Machine-learning estimates, not calculations

ML-predicted HSE06 gives Mg on the Si site beside substitutional La on the Si sublattice in HfSiO4 (I41/amd) (remark: shallow levels aren't counted) a 0/-1 level, VBM-referenced of 1.71 eV. estimated HSE06 gives a nearest-neighbor pair of a Cu atom at an interstitial site and Ge substituting for Si in α-quartz SiO2 (remark: shallow levels aren't counted) a position of the +2/+1 level above the VBM of 1.32 eV. ML-predicted HSE06 predicts that a complex of an In atom occupying a Hf site and a Re_Hf substitution in baddeleyite-type HfO2 (remark: shallow levels aren't counted) has a ε(-1/-2) − E_V of 5.05 eV. estimated HSE06 predicts that an extra, interstitial lithium atom beside substitutional nitrogen on the boron sublattice in h-BN (P63/mmc) (remark: shallow levels aren't counted) has a 0/-1 level, VBM-referenced of 4.38 eV. estimated HSE06 predicts that a complex of the Ti-on-Zn substitution and Ba occupying one Zn site at nearest-neighbour separation in wurtzite ZnO (remark: shallow levels aren't counted) has an energy of the +2/+1 transition above the valence band top of 2.39 eV. ML-predicted HSE06 predicts that the Sn_Al substitutional defect and Cr at an interstitial site side by side in α-Al2O3 (remark: shallow levels aren't counted) has a ε(+1/0) referenced to the valence band edge of 5.35 eV. ML-HSE06 gives one Ti atom in place of a host C atom as a nearest neighbour of an interstitial C atom in cubic diamond (C) (remark: shallow levels aren't counted) a 0/-1 ionization level above the VBM of 3.39 eV. estimated HSE06 gives the first-neighbour pair formed by substitutional Y on the Mo site and one Fe atom in place of a host Mo atom in bulk 2H-MoS2 (remark: shallow levels aren't counted) an energy of the -1/-2 transition above the valence band top of 0.69 eV. ML-estimated HSE06 predicts that a sodium interstitial beside selenium on the silicon site in diamond cubic Si (Fd-3m) (remark: shallow levels aren't counted) has a transition level above valence band (+1/0) of 1.06 eV. estimated HSE06 gives a Li_Be substitution next to a Cu atom at an interstitial site in wurtzite BeO (remark: shallow levels aren't counted) a transition level above valence band (+2/+1) of 0.71 eV. ML-HSE06 gives the 1NN complex of one C atom in place of a host O atom with Zr occupying one Ti site in tetragonal SrTiO3 (I4/mcm) (remark: shallow levels aren't counted) a ε(-1/-2) referenced to the valence band edge of 2.78 eV. surrogate HSE06 gives a Sb_Al substitution beside a germanium atom occupying an aluminum site in wurtzite AlN (remark: shallow levels aren't counted) a E(+1/-1) − E_VBM of 4.42 eV. surrogate HSE06 predicts that B on C's site next to Mg on Si's site in 4H-SiC (remark: shallow levels aren't counted) has a position of the -1/-2 level above the VBM of 1.76 eV. estimated HSE06 gives the Si_O-Zn_Ga complex in β-Ga2O3 (C2/m) (remark: shallow levels aren't counted) a thermodynamic charge transition level (+5/+3) from the valence band of 1.78 eV. estimated HSE06 gives Li occupying one Zr site as a nearest neighbour of substitutional F on the O site in monoclinic ZrO2 (remark: shallow levels aren't counted) a 0/-2 ionization level above the VBM of 1.52 eV. ML-estimated HSE06 gives interstitial K beside a Ta_La substitution in rhombohedral LaAlO3 (remark: shallow levels aren't counted) a +1/0 thermodynamic level (from VBM) of 4.85 eV. surrogate HSE06 predicts that a V_Ti vacancy beside phosphorus substituting for oxygen in anatase TiO2 (remark: shallow levels aren't counted) has a transition level for -1/-5 relative to the VBM of 3.33 eV. surrogate HSE06 gives the Be_Sn-F_O complex in rutile SnO2 (remark: shallow levels aren't counted) a ε(+1/0) − E_V of 0.72 eV. surrogate HSE06 gives the Ga-on-Zr substitution with La on the Hf sublattice as its nearest neighbour in Hf0.5Zr0.5O2 in hafnia's polar orthorhombic form, with Hf and Zr in alternate (001) planes (remark: shallow levels aren't counted) a 0/-2 level relative to the VBM of 1.33 eV. ML-estimated HSE06 gives Ti on W's site next to interstitial S in bulk 2H-WS2 (remark: shallow levels aren't counted) a -1/-2 charge-state transition energy above the VBM of 0.71 eV. estimated HSE06 gives substitutional S on the N site and one Mn atom in place of a host Ga atom side by side in wurtzite GaN (remark: shallow levels aren't counted) a transition level above valence band (+1/0) of 1.22 eV. ML-predicted HSE06 predicts that K substituting for Si directly beside Mg on the Si sublattice in β-Si3N4 (remark: shallow levels aren't counted) has an energy of the 0/-1 transition above the valence band top of 1.22 eV. ML-predicted HSE06 predicts that substitutional In on the O site and the Sr_In substitutional defect side by side in InGaZnO4 (P2/m) (an ordered alloy) (remark: shallow levels aren't counted) has a transition level for -1/-2 relative to the VBM of 2.97 eV. estimated HSE06 predicts that the Ge-on-Mg substitution adjacent to one N atom in an interstitial position in rock-salt MgO (remark: shallow levels aren't counted) has a transition level above valence band (+2/+1) of 1.72 eV. estimated HSE06 predicts that B on Ge's site next to interstitial Cr in germanium (remark: shallow levels aren't counted) has a +1/0 level relative to the VBM of 0.31 eV. ML-estimated HSE06 predicts that a single Na interstitial and a vacant Si site side by side in zinc-blende SiGe (an ordered alloy) (remark: shallow levels aren't counted) has a 0/-1 thermodynamic level (from VBM) of 0.39 eV. ML-predicted HSE06 predicts that Be replacing an In atom paired with a Li_In substitution in c-In2O3 (remark: shallow levels aren't counted) has a ε(+2/+1) − E_V of 0.18 eV.